Machine-learning estimates, not calculations

1. TiN(100) [Fm3̄m] on AuZn(110) [Pm3̄m]: ML-r²SCAN+rVV10 interfacial work of separation 1.53 J/m2
2. NbPd₃(112) [I4/mmm] on Sr(0001) [P6₃/mmc]: ML-r²SCAN+rVV10 interfacial work of separation 2.28 J/m2
3. Rh(001) deposited on Mg-terminated aluminium diboride-type MgB₂(0001): ML-r²SCAN+rVV10 (remark: this method has passed no lab check, and failed one on pairs that react) interfacial work of separation 4.33 J/m2
4. V₃Sn(111) [Pm3̄n] on Pt₂Si(101) [I4/mmm]: ML-r²SCAN+rVV10 interfacial work of separation 4.21 J/m2
5. Al(111) deposited on rock salt-type TaC(110): ML-r²SCAN+rVV10 (remark: this method has passed no lab check, and failed one on pairs that react) interfacial work of separation 3.66 J/m2
6. YAg(110) [Pm3̄m] on KMgH₃(110) [Pm3̄m]: ML-r²SCAN+rVV10 (remark: this method failed a lab check: work of separation) interfacial work of separation 1.09 J/m2
7. Cr(110) on ZrN(001) (rock salt structure): ML-r²SCAN+rVV10 (remark: this method has passed no lab check, and failed one on pairs that react) interfacial work of separation 2.63 J/m2
8. As(0001) [R3̄m] on GaS(0001) [P6₃/mmc]: ML-r²SCAN+rVV10 (remark: this method failed a lab check: work of separation) interfacial work of separation 0.29 J/m2
9. CdS(0001)A [P6₃mc] on La₂O₂Se(0001) [P3̄m1]: ML-r²SCAN+rVV10 interfacial work of separation 0.94 J/m2
10. TiRu(110) [Pm3̄m] on Ir(111) [Fm3̄m]: ML-r²SCAN+rVV10 interfacial work of separation 5.59 J/m2
11. Ca(111) [Fm3̄m] on InSe(0001) [R3m]: ML-r²SCAN+rVV10 (remark: this method failed a lab check: work of separation) interfacial work of separation 1.81 J/m2
12. Fd-3m LuRh2(100) on Pna21 ZnGeN2(010): ML-r²SCAN+rVV10 (remark: this method failed a lab check: work of separation) interfacial work of separation 3.04 J/m2
13. CrGeTe₃(0001) [R3̄] on LuPO₄(100) [I4₁/amd]: ML-r²SCAN+rVV10 interfacial work of separation 0.32 J/m2
14. Fd-3m LiGa(110) on Pnnm RuAs2(001): ML-r²SCAN+rVV10 (remark: this method failed a lab check: work of separation) interfacial work of separation 2.08 J/m2
15. Cu₃Au(111) deposited on Ti-terminated 211 MAX-type Ti₂SC(0001): ML-r²SCAN+rVV10 (remark: this method has passed no lab check, and failed one on pairs that react) interfacial work of separation 3.88 J/m2
16. SiSe₂(100) [Ibam] on InI(010) [Cmcm]: ML-r²SCAN+rVV10 interfacial work of separation 0.15 J/m2
17. AlF₃(112̄0) [R3̄c] on CdSnAs₂(110) [I4̄2d]: ML-r²SCAN+rVV10 interfacial work of separation 0.37 J/m2
18. HfB₁₂(111) [Fm3̄m] on InSb(111)A [F4̄3m]: ML-r²SCAN+rVV10 (remark: this method failed a lab check: work of separation) interfacial work of separation 1.46 J/m2
19. P4/nmm CuMnAs(100) on P42/mnm RuO2(110): ML-r²SCAN+rVV10 interfacial work of separation 2.73 J/m2
20. Rh(111) deposited on rhenium diboride-type ReB₂(101̄0): ML-r²SCAN+rVV10 (remark: this method has passed no lab check, and failed one on pairs that react) interfacial work of separation 5.2 J/m2
21. SnO₂(110) [P4₂/mnm] on YPtSb(100) [F4̄3m]: ML-r²SCAN+rVV10 interfacial work of separation 1.95 J/m2
22. YMg(110) [Pm3̄m] on Si(111) [Fd3̄m]: ML-r²SCAN+rVV10 (remark: this method failed a lab check: work of separation) interfacial work of separation 2.85 J/m2
23. Mg(0001) [P6₃/mmc] on Ba₂BiSbO₆(101̄1) [R3̄]: ML-r²SCAN+rVV10 (remark: this method failed a lab check: work of separation) interfacial work of separation 1.1 J/m2
24. Pm-3m Ti3InN(110) on Pm-3m PrMg(100): ML-r²SCAN+rVV10 interfacial work of separation 2.62 J/m2
25. BaMoO₄(101) [I4₁/a] on BeAl₂O₄(100) [Pnma]: ML-r²SCAN+rVV10 interfacial work of separation 1.32 J/m2
26. YB₁₂(111) [Fm3̄m] on PrHg(100) [Pm3̄m]: ML-r²SCAN+rVV10 interfacial work of separation 3.73 J/m2
27. Ta₂B(211) [I4/mcm] on Al(111) [Fm3̄m]: ML-r²SCAN+rVV10 interfacial work of separation 3.85 J/m2
28. P42/mnm GeO2(110) on P63/mmc CuScO2(11-22): ML-r²SCAN+rVV10 interfacial work of separation 1.56 J/m2
29. Tl(0001) [P6₃/mmc] on PbBrF(001) [P4/nmm]: ML-r²SCAN+rVV10 (remark: this method failed a lab check: work of separation) interfacial work of separation 0.32 J/m2
30. P4/mbm Mo3B2(110) on P4/mbm Nb3B2(110): ML-r²SCAN+rVV10 interfacial work of separation 7.46 J/m2
31. P6/mmm AlB2(10-11) on P63/mmc AuSn(0001): ML-r²SCAN+rVV10 interfacial work of separation 1.84 J/m2
32. PdAs₂(100) [Pa3̄] on Sr₃As₄(110) [Fdd2]: ML-r²SCAN+rVV10 (remark: this method failed a lab check: work of separation) interfacial work of separation 1.17 J/m2